Learned estimates of DFT results for possibly hypothetical materials (not first-principles results).

ML-r2SCAN meta-GGA gives Rb2Se3 (Cc) a mean electron mass of 0.59 electron masses.